Surrogate-model predictions

Au (110) (Fm-3m) grown on TiRe (100) (Pm-3m)
functional: ML-r²SCAN+rVV10
W_sep: 3.94 J m⁻²

Pm-3m ZrIr3(100) on I4/mcm W2B(001)
functional: ML-r²SCAN+rVV10
W_sep: 7.31 J m⁻²

V3S (100) (I-42m) grown on SrTe (100) (Fm-3m)
functional: ML-r²SCAN+rVV10
remark: this method failed a lab check: work of separation
W_sep: 1.35 J m⁻²

MnAl (001) (P4/mmm) grown on Sc3InN (111) (Pm-3m)
functional: ML-r²SCAN+rVV10
W_sep: 2.89 J m⁻²

Nb2C (100) (Pnma) grown on B6O (10-11) (R-3m)
functional: ML-r²SCAN+rVV10
remark: this method failed a lab check: work of separation
W_sep: 3.65 J m⁻²

interface between Al (111) and TiAl-terminated Ti3AlC (001) (antiperovskite type)
functional: ML-r²SCAN+rVV10
remark: this method has passed no lab check, and failed one on pairs that react
W_sep: 2.44 J m⁻²

P63/mmc TaS2(0001) on P63/mmc SrAgP(0001)
functional: ML-r²SCAN+rVV10
remark: this method failed a lab check: work of separation
W_sep: 1.33 J m⁻²

Ti2O (10-10) (P-3m1) grown on HfSi (001) (Pnma)
functional: ML-r²SCAN+rVV10
W_sep: 3.65 J m⁻²

V6Si5 (110) (Ibam) grown on OsAl2 (101) (I4/mmm)
functional: ML-r²SCAN+rVV10
remark: this method failed a lab check: work of separation
W_sep: 3.54 J m⁻²

Pt (111) (Fm-3m) grown on LaRu2 (111) (Fd-3m)
functional: ML-r²SCAN+rVV10
W_sep: 3.87 J m⁻²

TaSi2 (10-11) (P6_422) grown on HoTl (100) (Pm-3m)
functional: ML-r²SCAN+rVV10
W_sep: 3.25 J m⁻²

NbAs (101) (I4_1md) grown on CaZn2P2 (0001) (P-3m1)
functional: ML-r²SCAN+rVV10
remark: this method failed a lab check: work of separation
W_sep: 1.22 J m⁻²

interface between Pb (111) and O-terminated PdCoO2 (0001) (delafossite type)
functional: ML-r²SCAN+rVV10
remark: this method has passed no lab check, and failed one on pairs that react
W_sep: 2.47 J m⁻²

Pd (111) (Fm-3m) grown on Hf5Ge3 (10-10) (P6_3/mcm)
functional: ML-r²SCAN+rVV10
W_sep: 5.04 J m⁻²

Ir (111) (Fm-3m) grown on V2C (110) (Pbcn)
functional: ML-r²SCAN+rVV10
W_sep: 6.02 J m⁻²

Im-3m Li(110) on I4/mcm W2B(211)
functional: ML-r²SCAN+rVV10
W_sep: 2.52 J m⁻²

ZrIr3 (100) (Pm-3m) grown on CdCl2 (0001) (R-3m)
functional: ML-r²SCAN+rVV10
remark: this method failed a lab check: work of separation
W_sep: 0.51 J m⁻²

Pt3Sn(111) on Nb2O5(110) (B-type pentoxide structure)
functional: ML-r²SCAN+rVV10
remark: this method failed a lab check: a work of adhesion's change between two substrates
W_sep: 0.95 J m⁻²

IrGe4 (10-11) (P3_121) grown on VP (10-10) (P6_3/mmc)
functional: ML-r²SCAN+rVV10
W_sep: 1.71 J m⁻²

ThGe (100) (Fm-3m) grown on NbSb2 (20-1) (C2/m)
functional: ML-r²SCAN+rVV10
W_sep: 1.44 J m⁻²

Cmcm Pd3S(111) on P63/mmc Ru(0001)
functional: ML-r²SCAN+rVV10
W_sep: 3.39 J m⁻²

LaNi2 (100) (Fd-3m) grown on AlN (11-20) (P6_3mc)
functional: ML-r²SCAN+rVV10
remark: this method failed a lab check: work of separation
W_sep: 2.28 J m⁻²

NiGe (001) (Pnma) grown on SeO2 (100) (P4_2/mbc)
functional: ML-r²SCAN+rVV10
remark: this method failed a lab check: work of separation
W_sep: 0.64 J m⁻²

SrMg (110) (Pm-3m) grown on AcH2 (110) (Fm-3m)
functional: ML-r²SCAN+rVV10
W_sep: 1.2 J m⁻²